Properties predicted by machine learning for materials that may not exist:

[ML-r2SCAN+rVV10 with HSE06 band edges] hexagonal Ta6O19Se2 [P6_3/m, no. 176], Ta_Se, in the growth that favours it most (remark: further charges may be stable): defect formation energy at mid-gap = 0.89 eV
[ML-r2SCAN meta-GGA] ScIn3 deposited on InAlP2 (110): specific interface energy γi = 0.34 J m⁻²
[ML-r2SCAN meta-GGA] hexagonal Ti [P6_3/mmc, no. 194], isolated Sc solute atom: ΔH_sol (elemental solute reference) = 0.44 eV
[ML-HSE06 hybrid DFT] tetragonal MgLi2GeO4 [I-42m, no. 121], Ni_Li (remark: further charges may be stable): (+1/0) thermodynamic transition level above the valence band edge = 3.87 eV
[ML-r2SCAN meta-GGA] BeHf on amorphous ZrO2 (remark: a learned potential made the glass): W_sep (unrelaxed) = 4.29 J m⁻²
[ML-r2SCAN+rVV10] orthorhombic In2Ba5Te6 [Pbam, no. 55], (110) surface: surface energy per unit area = 0.48 J m⁻²
[ML-r2SCAN+rVV10] bilayer As2S3 (remark: this method failed a lab check): separation work = 0.261 J m⁻²
[ML-HSE06 hybrid DFT] cubic TmNaCs2Br6 [Fm-3m, no. 225], vanadium replacing thulium (remark: further charges may be stable; 4f levels left out): (+1/0) thermodynamic transition level above the valence band edge = 0.88 eV
[ML-r2SCAN+rVV10] monoclinic Ba4KCsO5 [P2/m, no. 10]: shear modulus of elasticity = 17.0 GPa
[ML-r2SCAN with HSE06 band edges] NbZn3 deposited on SiGe (001) (remark: this method failed a lab check): electron Schottky barrier = 0.59 eV
[ML-r2SCAN meta-GGA] orthorhombic Ni2CrB4 [Immm, no. 71], neutral V_B, B-rich: defect formation enthalpy ΔHf = 0.65 eV
[ML-r2SCAN meta-GGA] monoclinic Fe2P3Se [Pm, no. 6]: plasma frequency = 2.10 eV
[ML-r2SCAN meta-GGA] ZnIn22SnO32 [P-42m]: bulk resistivity at room temperature = 33.6 μΩ cm
[ML-r2SCAN, from the Fermi surface] rhombohedral Ir3HfH [R3m, no. 160]: mean intraband plasma frequency = 5.11 eV
[an ML model of a learned potential] amorphous Mg-Si-O-N (cation ratio Mg:Si = 80:20, N/(N+O) = 0.12): mass density (ρ) = 2.86 g cm⁻³
[ML-r2SCAN meta-GGA] ScB2 on GaN(000-1): specific interface energy γi = -0.15 J m⁻²